Estimates, from a fitted model

# ML-estimated highest phonon frequency ω_max [cm⁻¹]; ML-estimated heat conductivity [W/(m K)]; ML-estimated Debye temperature [K]
CsAg5S3 is 287 0.228 164
Cs3Y3Tl2F14 is 449 0.76 216
HoSrMn2O6 is 673 4.20 491
Ta4.95Nb0.05Si3 is 460 18.1 403
EuScMnO5 is 729 3.37 496
SnPtF4 (P4/nmm) is 605 2.44 228
Y4GeO8 is 737 3.22 497
KGeBrO is 716 1.31 181